Crystal, Symmetry, System, Theory, Remark, Result
sodium bromate, R3c, -, ML-DD-RSH-CAM with spin-orbit coupling, -, predicted bandgap 7.8 eV
Co3Ga, P63/mmc, (10-10) surface, ML-DFT-r2SCAN, -, DFT-r2SCAN adsorption energy of atomic oxygen 0.0 eV
bilayer of AgSe2Cl, -, -, ML-r²SCAN+rVV10, this method failed a lab check, W_sep 0.30 J m⁻²
Ta4V2Ge2Se9, P2/m, -, ML-DFT-r2SCAN, -, G-modulus 45 GPa
SrMg6CoO9, P4mm, -, ML-r²SCAN+U, -, predicted bandgap 0.9 eV
Nb3Co2Si, Fd-3m, "point defect V(Nb)⁰, Nb-rich regime", ML-DFT-r2SCAN, -, formation enthalpy 2.4 eV
Mo, Im-3m, dilute Pt solute, ML-DFT-r2SCAN, -, ΔH_sol (elemental solute reference) 0.3 eV
LaAlO3 (10−10) covered by Rh (001), -, -, ML-r²SCAN+rVV10 with HSE06 band edges, -, ΦBn 2.4 eV
sodium antimonite, Pbcm, -, ML-DFT-r2SCAN, -, low-frequency dielectric constant 9
Pt3Sn(111) on BaO(001) (rock salt structure), -, -, ML-r²SCAN+rVV10 with HSE06 band edges, -, ΦBn 1.7 eV
LiSrCl3, Cmc21, -, ML-HSE06+D3, -, predicted bandgap 6.8 eV
Mg3Ga2Ge4O14, C2, -, an ML model of an optimally tuned hybrid with spin-orbit coupling, -, predicted bandgap 6.1 eV
Ba12Zr9Mo2O36, R-3m, -, ML-DFT-r2SCAN, -, B0 141 GPa
Ba5Sn3O(11-22) surface, P63/mcm, -, an ML model of the study of adsorption in HSE06+D4 (starting from r²SCAN's structures), -, O adsorption energy (HSE06+D4) -1.2 eV
Zn3Si3GeB9, P4/mnc, -, ML-DFT-r2SCAN, -, ħω_p 4.3 eV
CuBeGaSe3, Cc, temperature: 300, ML-r²SCAN+rVV10, -, "isotope-pure κph at T = 300 K, averaged over directions (BTE, r2SCAN) 10 W/m-K"
RbIrH2Cl8, C2/m, -, ML-r²SCAN+rVV10, -, hole effective mass 4 m0
YSb3O9, Cmcm, -, ML-DFT-r2SCAN, -, optical permittivity ε_opt 3.9
K4Mg3H10, Cmce, point defect Ba(K), ML-DFT-HSE06, further charges may be stable, (1+/0) thermodynamic transition level above the valence band edge 4.2 eV
Lu12Re3MoO28, P1, -, ML-DFT-r2SCAN, -, predicted bandgap 0.3 eV
sodium hexafluorovanadate(III), Pna21, -, ML-DFT-HSE06, -, optical permittivity ε_opt 2.0
Nb6RhGa(111) surface, Pm-3, -, ML-DFT-r2SCAN, -, specific surface energy 2.4 J m⁻²
AgCrTiS4, P2, -, ML-r²SCAN+D4, -, B0 66 GPa
amorphous Si74Sr20Ti6 oxynitride with 22% N, -, -, ML-DFT-HSE06, a learned potential made the glass, predicted energy gap including band tails 3.7 eV
MgMnZnNi, Imma, -, ML-DFT-r2SCAN, -, B0 95 GPa
ZrVSi/Cd2SeTe (001), -, -, ML-r²SCAN with HSE06 band edges, this method failed a lab check, ΦBn -0.1 eV
Ni5GeSe2, I4/mmm, -, ML-r²SCAN+rVV10, -, ħω_p 2.8 eV
IrPt3O8, R-3m, -, ML-r²SCAN+rVV10, -, predicted bandgap 0.1 eV
NiP2O7, C2/c, -, ML-DFT-HSE06, -, predicted bandgap 2.1 eV
CsBPdO3, C2/m, -, ML-DFT-r2SCAN, -, B0 35 GPa
Ni5BaO6, C2/m, -, ML-DFT-HSE06, -, optical permittivity ε_opt 4.7
"MgSe/InAs0.25P0.75 heterostructure, strained to Zn0.625Cd0.375Se (001)", -, -, ML-HSE06+SOC, this method failed a lab check, barrier height for electrons going from MgSe to InAs0.25P0.75 -0.9 eV